Calculated results with some random noise added

approximate HSE06 gives a nearest-neighbor pair of interstitial F and substitutional Cl on the C sublattice in 4H-SiC a thermodynamic charge transition level (0/-1) from the valence band of 3.29 eV.